These calculated values have been blurred a little, so none is exact.

With the approximate HSE functional, the pairing energy (positive = bound) for neutral pair from neutral constituents for a nearest-neighbor F_{O}–Al_{Zr} pair in monoclinic ordered Hf0.5Zr0.5O2 (Pc, an ordered alloy) works out to 4.78 eV.
The approximate HSE functional places the pairing energy (positive = bound) for neutral pair from neutral constituents for a nearest-neighbor Si_{Hf}–C_{O} pair in monoclinic ordered Hf0.5Zr0.5O2 (Pc, an ordered alloy) at 1.96 eV.
Note that the approximate HSE pairing energy (positive = bound) for neutral pair from neutral constituents for a nearest-neighbor La_{Zr}–Ge_{Zr} pair in monoclinic ZrO2 (P21/c) is about 0.54 eV.
Density functional theory with approximate HSE puts the pairing energy (positive = bound) for neutral pair from neutral constituents for N on Ge's site next to Sb on Ge's site in diamond-cubic Ge (Fd-3m) at about 1.68 eV.
For reference, the approximate HSE pairing energy (positive = bound) for neutral pair from neutral constituents for a nearest-neighbor Cl_{Te}–Ag_{Cd} pair in cubic CdTe is 1.87 eV.
The predicted pairing energy (positive = bound) for neutral pair from neutral constituents for a nearest-neighbor Si_{Sb}–Ga_{Sb} pair in cubic GaSb (remark: Ga_Sb(0) may not be converged), using approximate HSE, is about -0.2 eV.
With exchange and correlation described by approximate HSE, the pairing energy (positive = bound) for neutral pair from neutral constituents for a nearest-neighbor Ge_{Si}–Al_{Si} pair in alpha-quartz SiO2 is 0.70 eV.
[approximate HSE] The pairing energy (positive = bound) for neutral pair from neutral constituents for Ga on Hf's site next to Ti on Hf's site in HfZrO4 (Pc, an ordered alloy) is about 0.14 eV.
In the case of a nearest-neighbor K_{i}–Mg_{Si} pair in low quartz (SiO2) (remark: the host may rearrange around Mg_Si(0)), the pairing energy (positive = bound) for neutral pair from neutral constituents from approximate HSE is about 6.67 eV.
For the pairing energy (positive = bound) for neutral pair from neutral constituents for a nearest-neighbor O_{N}–C_{N} pair in h-BN (P63/mmc), the approximate HSE value is about 4.36 eV.
The pairing energy (positive = bound) for neutral pair from neutral constituents for a nearest-neighbor V_{O}–F_{O} pair in rutile TiO2 (remark: sensitive to the host's soft mode), according to approximate HSE, is -0.31 eV.
Turning to S on As's site next to S on As's site in CuAu-I ordered InGaAs2 (P-4m2, an ordered alloy), the approximate HSE pairing energy (positive = bound) for neutral pair from neutral constituents amounts to about -0.76 eV.
Evaluating the pairing energy (positive = bound) for neutral pair from neutral constituents for F on O's site next to a vacancy of O in alpha-quartz SiO2 (P3221) (remark: the host may rearrange around F_O(0)) with approximate HSE gives about 0.37 eV.
In this work, the pairing energy (positive = bound) for neutral pair from neutral constituents for a vacancy of Si next to interstitial H in alpha-quartz SiO2 (P3221) at the approximate HSE level is 5.1 eV.
Based on approximate HSE, the pairing energy (positive = bound) for neutral pair from neutral constituents for a nearest-neighbor N_{As}–Cu_{Ga} pair in zinc blende GaAs (F-43m) is estimated at about 0.1 eV.
